These calculated values have been blurred a little, so none is exact

monoclinic HfO2, first-neighbour pair formed by substitutional Nb on the Hf site and Zr on the Hf sublattice by approximate HSE06 -> fixed-charge binding energy (q = +1) 0.25 eV